Crystal	Space group	Method	Remark	Predicted energy band gap [eV]
C6H21BSb3Te	Cc	ML-r2SCAN+rVV10	-	1.69
NaMn4ZnCu6O16	Amm2	ML-r2SCAN+U	-	0.29
CsTa(AsO4)2	C2/m	ML-PBEsol	-	3.09
Ca4Te2SeS	P2/m	ML-r2SCAN+rVV10	-	1.75
Hf6CrIn2	Cm	ML-r2SCAN	-	0.00
BaCuAs2O7	P21/c	ML-PBEsol	-	1.03
Cu24P7AtSe4S28	Cmce	ML-r2SCANh	-	1.64
Ta2Al3Zn4Ir6W8	P4/mmm	ML-r2SCAN	-	0.00
BaYHO2	Imma	ML-r2SCAN	-	3.56
MgTiO2F2	Pc	ML-r2SCAN	-	3.42
Yb3Al2	P4/mbm	ML-r2SCAN	-	0.00
CaBr2·6H2O	P321	ML-r2SCAN+rVV10	-	4.70
KTl7Cd2ClF7	P3c1	ML-r2SCAN+rVV10	-	1.29
MnNiPd4	C2/m	ML-r2SCAN	-	0.00
LaMg2SbN4	I-42m	ML-r2SCAN	-	2.23
Ca7Fe8PdEr16O44	Pm	ML-r2SCAN+U	4f levels left out	1.51
La3CuO6	P2/m	ML-r2SCAN	-	1.03
Nb6Ga2SnTe12	P-3m1	ML-r2SCAN+rVV10	-	0.00
Ta3W3Si4	Amm2	ML-r2SCAN	-	0.00
Zr6Sc5InC5	Cmmm	ML-r2SCAN	-	0.00
BaRhZn3	I4mm	ML-r2SCAN	-	0.00
Ni4CuC4	I4/m	ML-r2SCAN	-	0.00
LaGa2Al3	C2/m	ML-r2SCAN	-	0.00
Sr4Mg4ZnNiRh	I-4m2	ML-r2SCAN	-	0.00
Nb2Pd	I4/mcm	ML-r2SCAN	-	0.00
Sc2CHF	Fddd	ML-r2SCAN+rVV10	-	0.64
Ca8Zn2Al	P-3m1	ML-r2SCAN	-	0.00
Mg2Ir3In	Cmmm	ML-r2SCAN	-	0.00
Sc3MgAu4	R-3m	ML-r2SCAN	-	0.00
C11H15ClN2O2	P21/m	ML-r2SCAN+rVV10	-	3.13
Tm2Co3Ge5	Ibam	ML-PBEsol	4f levels left out	0.00
Ba3WN4	P4/ncc	ML-r2SCAN+rVV10	-	1.86